Values estimated by a neural network for possibly hypothetical materials:

Crystal  Method  Remark  Interfacial work of separation [J/m2]
Mg₂Tl₂Te₅ homobilayer  ML-r2SCAN+rVV10  this method failed a lab check  0.292
CaZnSb₂Te₆ homobilayer  ML-r2SCAN+rVV10  this method failed a lab check  0.321
bilayer ZnIn2Te4 (group 160)  ML-r2SCAN+rVV10  this method failed a lab check  0.282
Zr₂PTe₂ homobilayer  ML-r2SCAN+rVV10  this method failed a lab check  0.361
KB(OH)₄ homobilayer  ML-r2SCAN+rVV10  this method failed a lab check  0.511
BiAsS₃ homobilayer  ML-r2SCAN+rVV10  this method failed a lab check  0.277
bilayer (IO)2SO4  ML-r2SCAN+rVV10  this method failed a lab check  0.266
bilayer Sb2O3  ML-r2SCAN+rVV10  this method failed a lab check  0.349
bilayer KRe2Se4F7  ML-r2SCAN+rVV10  this method failed a lab check  0.276
bilayer AlS  ML-r2SCAN+rVV10  this method failed a lab check  0.225
bilayer NaTaCl6  ML-r2SCAN+rVV10  this method failed a lab check  0.217
CrAgGa₂S₆ homobilayer  ML-r2SCAN+rVV10  this method failed a lab check  0.331
ZnSb₂F₁₂ homobilayer  ML-r2SCAN+rVV10  this method failed a lab check  0.316
BiOI homobilayer  ML-r2SCAN+rVV10  this method failed a lab check  0.270
bilayer Au2Se3O10  ML-r2SCAN+rVV10  this method failed a lab check  0.396
FeBr₃ homobilayer  ML-r2SCAN+rVV10  this method failed a lab check  0.202
bilayer CuI2  ML-r2SCAN+rVV10  this method failed a lab check  0.241
NbTiSe₄ homobilayer  ML-r2SCAN+rVV10  this method failed a lab check  0.355
bilayer Mg2Al2S5  ML-r2SCAN+rVV10  this method failed a lab check  0.246
LaPTe₃ homobilayer  ML-r2SCAN+rVV10  this method failed a lab check  0.299
ThNBr homobilayer  ML-r2SCAN+rVV10  this method failed a lab check  0.368
bilayer Li2Hf(OH)6  ML-r2SCAN+rVV10  this method failed a lab check  0.504
CdAsSe₃ homobilayer  ML-r2SCAN+rVV10  this method failed a lab check  0.266
NiBr₂ homobilayer  ML-r2SCAN+rVV10  this method failed a lab check  0.220